# ML estimates for materials that may not exist

Formula & Space group & Functional & Remark & Result \\
\hline
Al0.0625Ga0.9375As0.4375Sb0.5625/In0.0625Al0.9375Sb on GaAs(110) & - & ML-HSE06+SOC & this method failed a lab check & hole barrier from the first layer into the second -0.08 eV \\
CuY3S2 & Immm & ML-r2SCAN+rVV10 & - & mean linear thermal expansion at 300 K 10.8 ppm/K \\